Approximate values: calculated results with some random noise added.

The approximate r2SCAN result for the metastable (1+/2+) charge transition level above the VBM of a C atom occupying an O lattice site paired with a Sn atom occupying a Hf lattice site in monoclinic HfO2 (#14) is about 1.84 eV.
Applied to a N atom occupying an O lattice site paired with a Ti atom occupying an In lattice site in bixbyite In2O3, approximate HSE06 gives the metastable (3+/4+) charge transition level above the VBM as 0.13 eV.
In this work, the metastable (1+/2+) charge transition level above the VBM for a C atom occupying an Al lattice site paired with a C atom occupying an O lattice site in α-Al2O3 (remark: a level of C_Al–C_O may be missing) at the approximate r2SCAN level is about 1.9 eV.
If you need the metastable (1-/0) charge transition level above the VBM for antisite Ga on the Zn sublattice paired with a Zn-site vacancy in InGaZnO4 (#10, an ordered alloy), approximate HSE06 gives about 1.4 eV.
In approximate HSE06, the metastable (1-/0) charge transition level above the VBM associated with a Ge atom occupying a La lattice site paired with a Si atom occupying a La lattice site in hexagonal La2O3 is 4.7 eV.
The metastable (1-/0) charge transition level above the VBM that approximate r2SCAN assigns to a Si atom occupying a Hf lattice site paired with a Sr atom occupying a Hf lattice site in baddeleyite-type HfO2 (remark: the host may rearrange around Si_Hf–Sr_Hf(0)) is about 0.67 eV.
If approximate PBE0 is used for Al on Hf's site next to N on O's site in HfO2 (Pca21), the resulting metastable (2+/3+) charge transition level above the VBM is 2.08 eV.
Evaluating the metastable (3-/2-) charge transition level above the VBM for a Sr atom occupying a Hf lattice site paired with F in an interstitial position in monoclinic HfO2 (remark: Sr_Hf–F_i can rearrange into a lower defect) with approximate r2SCAN gives about 1.17 eV.
Based on approximate r2SCAN, the metastable (3+/4+) charge transition level above the VBM for a N atom occupying an O lattice site paired with H in an interstitial position in monoclinic HfO2 (#14) is estimated at about 0.32 eV.
For La on Hf's site next to Si on Hf's site in monoclinic HfO2 (P21/c) (remark: some electrons of La_Hf–Si_Hf(-3) may be the host's own), the metastable (3-/2-) charge transition level above the VBM at the approximate r2SCAN level of theory is about 4.2 eV.
Next is an Al atom occupying a Hf lattice site paired with an O-site vacancy in polar orthorhombic HfO2 (#29), where approximate HSE06 puts the metastable (2-/1-) charge transition level above the VBM at about 6.54 eV.
The value we adopt for the approximate r2SCAN metastable (2-/1-) charge transition level above the VBM of a La atom occupying a Hf lattice site paired with a Ta atom occupying a Hf lattice site in polar orthorhombic HfO2 (#29) is 4.22 eV.
The value we adopt for the approximate r2SCAN metastable (2-/1-) charge transition level above the VBM of Pt on Si's site next to S on Si's site in diamond cubic Si (Fd-3m) is 0.7 eV.
